Surrogate-model predictions

Formula & Theory & Remark & Result \\
\hline
film of indium(001) on YRh2(110) & surrogate r2SCAN+rVV10 & - & work of separation per unit area 2.94 J m⁻² \\
film of antimony selenide (100) on thorium dioxide (110) & surrogate r2SCAN+rVV10 & - & work of separation per unit area 0.4 J m⁻² \\
film of copper indium oxide (11-20) on beryllium sulfide (110) & surrogate r2SCAN+rVV10 & - & work of separation per unit area 1.43 J m⁻² \\
film of sodium chloride (110) on tin dioxide (110) & surrogate r2SCAN+rVV10 & - & work of separation per unit area 0.73 J m⁻² \\
film of PdGa(100) on Nb2Se(001) & surrogate r2SCAN+rVV10 & - & work of separation per unit area 1.44 J m⁻² \\
C2/c SrSiO3(11-1) on P42/mnm ZnSb2O6(101) & surrogate r2SCAN+rVV10 & - & work of separation per unit area 1.1 J m⁻² \\
R-3c Al2O3(0001) on P63/mmc MnTe(0001) & surrogate r2SCAN+rVV10 & - & work of separation per unit area 0.34 J m⁻² \\
film of LaZn(110) on RbLuO2(10-14) & surrogate r2SCAN+rVV10 & this method failed a lab check: work of separation & work of separation per unit area 0.87 J m⁻² \\
film of PrPt2(111) on AgLaOS(001) & surrogate r2SCAN+rVV10 & this method failed a lab check: work of separation & work of separation per unit area 2.42 J m⁻² \\
film of LiGa(100) on Ti6O(0001) & surrogate r2SCAN+rVV10 & - & work of separation per unit area 2.59 J m⁻² \\
film of iron rhodium (100) on monoclinic zirconia(110) & surrogate r2SCAN+rVV10 & this method failed a lab check: work of separation & work of separation per unit area 1.69 J m⁻² \\
film of TbMg(111) on thulium(10-10) & surrogate r2SCAN+rVV10 & - & work of separation per unit area 2.18 J m⁻² \\
P4/nmm SrTiN2(001) on F-43m GaSb(100) & surrogate r2SCAN+rVV10 & - & work of separation per unit area 0.94 J m⁻² \\
film of ditantalum boride (001) on strontium sulfide (100) & surrogate r2SCAN+rVV10 & this method failed a lab check: work of separation & work of separation per unit area 1.21 J m⁻² \\
film of rubidium bromide (100) on cubic carbon(110) & surrogate r2SCAN+rVV10 & - & work of separation per unit area 0.36 J m⁻² \\
film of thorium mononitride (100) on strontium hydride (100) & surrogate r2SCAN+rVV10 & this method failed a lab check: work of separation & work of separation per unit area 1.24 J m⁻² \\
film of lanthanum monotelluride (100) on Ti3InN(100) & surrogate r2SCAN+rVV10 & - & work of separation per unit area 1.33 J m⁻² \\
film of Ta2GaC(0001) on yttrium monosilicide (001) & surrogate r2SCAN+rVV10 & - & work of separation per unit area 3.17 J m⁻² \\
film of Zr2InN(0001) on FeAl6(111) & surrogate r2SCAN+rVV10 & - & work of separation per unit area 3.62 J m⁻² \\
film of vanadium nitride (100) on Rb2CaH4(001) & surrogate r2SCAN+rVV10 & this method failed a lab check: work of separation & work of separation per unit area 0.47 J m⁻² \\
aluminum(001) coating on rock salt-type scandium nitride (001) & surrogate r2SCAN+rVV10 & this method failed its lab check & interface separation energy 1.1 J m⁻² \\
P-6m2 LiPd(10-10) on Fm-3m CsF(100) & surrogate r2SCAN+rVV10 & this method failed a lab check: work of separation & work of separation per unit area 0.71 J m⁻² \\
film of tantalum(100) on pentavanadium trisilicide (100) & surrogate r2SCAN+rVV10 & - & work of separation per unit area 5.74 J m⁻² \\
film of TiRu(111) on calcium(100) & surrogate r2SCAN+rVV10 & - & work of separation per unit area 2.76 J m⁻² \\